Machine-learning estimates, not calculations

When a nitrogen interstitial defect complexed with an oxygen interstitial defect in Ge is calculated with ML-hybrid DFT (HSE06), the pairing energy (energy cost of separating the pair) for neutral pair from neutral constituents is 1.01 eV.
We ran ML-estimated hybrid DFT (HSE06) on a niobium-for-carbon substitution complexed with a hydrogen interstitial defect in 4H-SiC and found that its pairing energy (energy cost of separating the pair) for E_F at midgap is 1.06 eV.
When a cadmium-for-zirconium substitution complexed with a lanthanum-for-zirconium substitution in ZrSiO4 (#141) is calculated with ML-hybrid DFT (HSE06), the pairing energy (energy cost of separating the pair) for neutral pair from neutral constituents is 0.51 eV.
We ran ML-predicted hybrid DFT (HSE06) on an indium-for-titanium substitution complexed with a lanthanum-for-titanium substitution in rutile TiO2 and found that its pairing energy (energy cost of separating the pair) for (In_Ti–La_Ti)^{0} from In_Ti^{1-} + La_Ti^{1+} is 0.38 eV.
When a silicon-for-arsenic substitution complexed with a chlorine interstitial defect in CuAu-I ordered In0.5Ga0.5As (atomically ordered alloy) is calculated with ML-predicted hybrid DFT (HSE06), the pairing energy (energy cost of separating the pair) for (Si_As–Cl_i)^{0} from Si_As^{1-} + Cl_i^{1+} is 0.84 eV.
We ran surrogate hybrid DFT (HSE06) on an iron-for-titanium substitution complexed with a titanium vacancy in antiferrodistortive TiSrO3 and found that its pairing energy (energy cost of separating the pair) for (Fe_Ti–V_Ti)^{0} from Fe_Ti^{0} + V_Ti^{0} is 0.19 eV.
When a tellurium-for-oxygen substitution complexed with a lithium interstitial defect in cuprite Cu2O is calculated with surrogate hybrid DFT (HSE06), the pairing energy (energy cost of separating the pair) for (Te_O–Li_i)^{0} from Te_O^{0} + Li_i^{0} is 0.19 eV.
When a silver-for-silicon substitution complexed with a sulfur-for-silicon substitution in zincblende Si0.5Ge0.5 (atomically ordered alloy) is calculated with ML-estimated hybrid DFT (HSE06), the pairing energy (energy cost of separating the pair) for neutral pair from neutral constituents is 1.37 eV.
When Re on Ga's site next to S on N's site in wurtzite GaN (P63mc) is calculated with ML-estimated hybrid DFT (HSE06), the pairing energy (energy cost of separating the pair) for (Re_Ga–S_N)^{3+} from Re_Ga^{2+} + S_N^{1+} is -1.27 eV.
We ran ML-hybrid DFT (HSE06) on a hydrogen interstitial defect complexed with a lithium interstitial defect in alpha-quartz GeO2 and found that its pairing energy (energy cost of separating the pair) for (H_i–Li_i)^{2+} from H_i^{1+} + Li_i^{1+} is -0.64 eV.
When interstitial Cu next to interstitial vanadium (V, which isn't a vacancy) in diamond cubic Si (Fd-3m) is calculated with surrogate hybrid DFT (HSE06), the pairing energy (energy cost of separating the pair) for E_F at midgap is 0.18 eV.
We ran estimated hybrid DFT (HSE06) on a boron-for-indium substitution complexed with a rhenium-for-indium substitution in InP and found that its pairing energy (energy cost of separating the pair) for E_F at the CBM is -0.02 eV.